Task: estimate the ML-HSE06 result for Au vacancy in CsCdAuSe2 in Cmme (remark: further charges may be stable).
Answer: ε(0/-) − Ev 0.4 eV

Q: What does ML-r2SCAN+rVV10 give for K3Ba2NpS6 in P21/m, No. 11?
A: The effective mass of electrons is 7 m_e.

Q: What does ML-r²SCAN give for TiNbV2Cu3O11 in P1, No. 1?
A: The bulk modulus K is 110 GPa.

Task: estimate the ML-r2SCAN+rVV10 result for Ta0.53Ti0.47O2.265 glass (remark: a learned potential made the glass).
Answer: Young's modulus (Y) 100 GPa

Task: estimate the ML-r2SCAN+rVV10 result for IGZO(11-20) on a SrSn(010) substrate (remark: this method failed a lab check).
Answer: work per unit area to separate the interface into two free surfaces 1.6 J m-2

Q: What does ML-r2SCAN+rVV10 give for strontium fluoride (110) on a sodium lutetium sulfide (10-14) substrate (remark: this method failed a lab check)?
A: The work per unit area to separate the interface into two free surfaces is 0.9 J m-2.

Task: estimate the ML-r²SCAN result for Zr in Mo at 600 K.
Answer: Gibbs free energy of grain boundary segregation -0.6 eV

Task: estimate the ML-r²SCAN result for a neutral N vacancy in V6ON2 in Pnnm (N-rich).
Answer: defect formation enthalpy ΔHf 3.2 eV

Q: What does ML-r2SCAN+rVV10 give for P4/mmm FePd(100) on P4/mmm TiAl(001) (remark: this method failed a lab check)?
A: The work per unit area to separate the interface into two free surfaces is 4.9 J m-2.

Task: estimate the ML model of a dielectric-dependent hybrid + spin-orbit coupling result for the interface of β-Al0.5In0.25Ga1.25O3 with β-Al1.25In0.25Ga0.5O3 on a (001) β-Al0.5Ga1.5O3 substrate (remark: this method failed a lab check).
Answer: ΔEv (first layer relative to the second layer) 0.3 eV

Q: What does ML-r2SCAN+rVV10 give for the (11-20) face of ordered Sn0.2Ge0.8Se0.8S0.2 in R3m, No. 160?
A: The surface energy σ is 0.5 J m-2.

Q: What does ML-r2SCAN+rVV10 give for silicon lanthanum oxynitride glass (La/(Si+La) = 0.21, N/(N+O) = 0.17) (remark: a learned potential made the glass)?
A: The density (d) is 3.5 g/cm³.

Q: What does ML-r2SCAN+U give for Ca5V3O12 in P212121, No. 19 (temperature: 300 K)?
A: The isotope-pure lattice thermal conductivity (LTC) is 1.7 W/m-K.

Q: What does ML-r2SCAN+rVV10 give for K(110) on SrF2(110) (fluorite structure) (remark: this method failed a lab check)?
A: The reversible work per unit area to separate the interface into two free surfaces is 0.3 J m-2.

Q: What does ML-r²SCAN give for ZnAs2 (zinc diarsenide) in Fm-3m, No. 225?
A: The Drude plasma frequency is 5.6 eV.

Q: What does ML-r2SCAN+rVV10 with HSE06 band edges give for lanthanum chromite (100) deposited on barium calcium tungstate (112)?
A: The ΔEv (film relative to the substrate) is 1.1 eV.